Values estimated by a neural network for materials that may not exist:

1. Zr15Nb (Cmmm): ML-r2SCAN meta-GGA average imaginary part of the interband relative permittivity (800–2500 nm) 44.7
2. Ni3ZnGa2 (P4/mmm): ML-r2SCAN meta-GGA stiffness coefficient c13 163 GPa